Crystal & Theory & Remark & Change in threshold voltage [V] \\
\hline
amorphous SiO2/HfO2 with an oxide layer of 75% In and 25% Sc & ML-r2SCAN meta-GGA & a learned potential made the glass; this method failed a lab check; the HfO2 is largely crystalline & -0.135 \\
amorphous SiO2/HfO2 with an oxide layer of 50% B and 50% Eu & ML-r2SCAN meta-GGA & a learned potential made the glass; this method failed a lab check; the HfO2 is largely crystalline & -0.340 \\
a-SiO2/(Pa,V)O_x/a-HfO2 (Pa:V = 75:25 in the interlayer) & ML-r2SCAN meta-GGA & a learned potential made the glass; this method failed a lab check; the HfO2 is largely crystalline & -0.258 \\
amorphous SiO2/HfO2 with an oxide layer of 75% Ge and 25% B & ML-r2SCAN meta-GGA & a learned potential made the glass; this method failed a lab check; the HfO2 is largely crystalline & -0.106 \\